Surrogate-model predictions

Within ML-estimated HSE06, the La_Hf substitutional defect and interstitial Fe side by side in monoclinic HfO2 in P21/c is found to have a binding energy of the 0 complex of 0.51 eV.